Output of a DFT surrogate for possibly hypothetical materials

SrHfN2 in R-3m was studied in ML-r²SCAN, where its static dielectric constant equals 109.

Within ML-r²SCAN and r²SCAN+rVV10, TlPmTe2 in R-3m is found to have a static dielectric constant of 20.

Within ML-r²SCAN+U and HSE06, hexagonal Cs4Na7Co3F20 in P63/mmc is found to have a static dielectric constant of 6.4.

orthorhombic MgCl2·H2O in Pnma was studied in ML-r²SCAN and r²SCAN+rVV10, where its static dielectric constant equals 5.6.

tetragonal Rb3ReO5 in P-421m was studied in ML-r²SCAN and HSE06, where its static dielectric constant equals 8.

Within ML-r²SCAN, orthorhombic Sc2TeS2 in Pmma is found to have a static dielectric constant of 20.

triclinic Ni2MnGeO6 in P-1 was studied in ML-r²SCAN+U, with HSE06's ε∞, where its static dielectric constant equals 12.

triclinic Zr2Sc4Nb2Si4O23 in P-1 was studied in ML-r²SCAN+U, with HSE06's ε∞, where its static dielectric constant equals 18.

orthorhombic BeThN2 in Cmcm was studied in ML-r²SCAN, where its static dielectric constant equals 39.

Within ML-r²SCAN, monoclinic Sr2Sm2MgH12C9O11 in P21/c is found to have a static dielectric constant of 7.

monoclinic Rb2NaCo(CN)6 in P21/c was studied in ML-r²SCAN, where its static dielectric constant equals 5.0.

Within ML-r²SCAN, trigonal CsK2YNb2O8 in P-3m1 is found to have a static dielectric constant of 11.

Within ML-r²SCAN, monoclinic CaYAgHgO4 in P2/m is found to have a static dielectric constant of 10.

monoclinic Ag2MgGeO4 in C2/m was studied in ML-r²SCAN+U and HSE06, where its static dielectric constant equals 9.

Within ML-r²SCAN, orthorhombic GdHfTaO6 in Pna21 is found to have a static dielectric constant of 24.

Within ML-r²SCAN and PBEsol+U, Sr16ZrGe15O48 in Fm-3m is found to have a static dielectric constant of 24.